Machine-learning estimates, not calculations

| Crystal | Method | Remark | Result |
|---|---|---|---|
| hexagonal Mg (0001) on top of tetragonal Mo<sub>5</sub>Si<sub>3</sub> (101) | ML-r2SCAN+rVV10 | - | interface separation energy 2.33 J/m2 |
| tetragonal HfSiS (001) on top of cubic Ca<sub>3</sub>SnO (100) | ML-r2SCAN+rVV10 | this method failed a lab check: work of separation | interface separation energy 0.74 J/m2 |
| I4/mcm CoSn2(100) on P21/m V2O5(001) | ML-r2SCAN+rVV10 | this method failed a lab check: work of separation | interface separation energy 0.88 J/m2 |
| full-Heusler Co<sub>2</sub>FeAl (110) on top of cubic Cu<sub>3</sub>TaSe<sub>4</sub> (110) | ML-r2SCAN+rVV10 | this method failed a lab check: work of separation | interface separation energy 1.29 J/m2 |
| cubic Fe (110) on top of orthorhombic Sr<sub>2</sub>PdO<sub>3</sub> (001) | ML-r2SCAN+rVV10 | this method failed a lab check: work of separation | interface separation energy 0.78 J/m2 |
| hexagonal NbN (10-10) on top of face-centered cubic Ni (100) | ML-r2SCAN+rVV10 | - | interface separation energy 3.34 J/m2 |
| P21/c HfO2(10-1) on Pmc21 AlInN2(110) [wurtzite (10-10)] | ML-r2SCAN+rVV10 | - | interface separation energy 2.27 J/m2 |
| tetragonal FePt (101) on top of Cu3Au-type VIr<sub>3</sub> (111) | ML-r2SCAN+rVV10 | - | interface separation energy 4.9 J/m2 |
| skutterudite IrAs<sub>3</sub> (110) on top of trigonal SiO<sub>2</sub> (10-11) | ML-r2SCAN+rVV10 | - | interface separation energy 1.4 J/m2 |
| hexagonal close-packed Os (0001) on top of rhombohedral RbTmS<sub>2</sub> (0001) | ML-r2SCAN+rVV10 | this method failed a lab check: work of separation | interface separation energy 0.41 J/m2 |
| tetragonal Hf<sub>2</sub>Si (001) on top of cubic ZrN (100) | ML-r2SCAN+rVV10 | - | interface separation energy 3.28 J/m2 |
| cubic MgSe<sub>2</sub> (100) on top of cubic perovskite RbCaF<sub>3</sub> (100) | ML-r2SCAN+rVV10 | - | interface separation energy 0.57 J/m2 |
| tetragonal InGaP<sub>2</sub> (112) [zincblende (110)] on top of tetragonal LaOF (100) | ML-r2SCAN+rVV10 | - | interface separation energy 1.33 J/m2 |
| hexagonal WC (10-10) on top of tetragonal FePt (101) | ML-r2SCAN+rVV10 | - | interface separation energy 3.78 J/m2 |
| Ag(001) on LiCl(110) (rock salt structure) | ML-r2SCAN+rVV10 | this method failed a lab check: a work of adhesion's change between two substrates | work of interfacial separation per unit area 0.46 J/m2 |
| tetragonal SnF<sub>4</sub> (001) on top of cubic AlP (110) | ML-r2SCAN+rVV10 | - | interface separation energy 1.37 J/m2 |
| P63/mmc Pt2B(10-10) on P-6m2 WN(10-10) | ML-r2SCAN+rVV10 | - | interface separation energy 1.81 J/m2 |
| C2/m Sr2Ru3O10(10-1) on Pa-3 RuS2(100) | ML-r2SCAN+rVV10 | this method failed a lab check: work of separation | interface separation energy 1.59 J/m2 |
| L12 ThRh<sub>3</sub> (110) on top of orthorhombic SrSnO<sub>3</sub> (010) | ML-r2SCAN+rVV10 | this method failed a lab check: work of separation | interface separation energy 2.8 J/m2 |
| trigonal ZrSe<sub>2</sub> (0001) on top of tetragonal SrTiN<sub>2</sub> (001) | ML-r2SCAN+rVV10 | - | interface separation energy 0.71 J/m2 |
| P6/mmm MgB2(10-10) on Fm-3m ZrB12(111) | ML-r2SCAN+rVV10 | - | interface separation energy 3.91 J/m2 |
| hexagonal CdS (0001)B on top of cubic AlAs (111)A | ML-r2SCAN+rVV10 | - | interface separation energy 2 J/m2 |
| tetragonal VNi<sub>3</sub> (101) on top of hexagonal NbSi<sub>2</sub> (10-11) | ML-r2SCAN+rVV10 | - | interface separation energy 5.05 J/m2 |
| hexagonal Sr (10-11) on top of tetragonal Fe<sub>2</sub>B (101) | ML-r2SCAN+rVV10 | - | interface separation energy 2.12 J/m2 |
| MoO<sub>2</sub> (100)–W (110) interface | ML-r2SCAN+rVV10 | this method has passed no lab check, and failed one on pairs that react | work of interfacial separation per unit area 2.8 J/m2 |
| body-centered cubic V (100) on top of tetragonal HgCdTe<sub>2</sub> (100) [zincblende (110)] | ML-r2SCAN+rVV10 | this method failed a lab check: work of separation | interface separation energy 2.16 J/m2 |
| face-centered cubic Au (110) on top of tetragonal HgCdTe<sub>2</sub> (112) [zincblende (110)] | ML-r2SCAN+rVV10 | this method failed a lab check: work of separation | interface separation energy 1.08 J/m2 |
| P4/mbm Ta3B2(111) on P42/mnm RuO2(101) | ML-r2SCAN+rVV10 | - | interface separation energy 4.77 J/m2 |
| tetragonal SrS<sub>2</sub> (100) on top of rhombohedral KPrO<sub>2</sub> (10-14) | ML-r2SCAN+rVV10 | - | interface separation energy 0.58 J/m2 |
| cubic FeNi<sub>3</sub> (100) on top of ferroelectric orthorhombic HfO<sub>2</sub> (100) | ML-r2SCAN+rVV10 | this method failed a lab check: work of separation | interface separation energy 2.31 J/m2 |
| RuB<sub>2</sub> (210)–Y (0001) interface | ML-r2SCAN+rVV10 | this method has passed no lab check, and failed one on pairs that react | work of interfacial separation per unit area 3.58 J/m2 |
| pyroxene-type BiGaO<sub>3</sub> (010) on top of orthorhombic Si<sub>2</sub>N<sub>2</sub>O (100) | ML-r2SCAN+rVV10 | - | interface separation energy 0.57 J/m2 |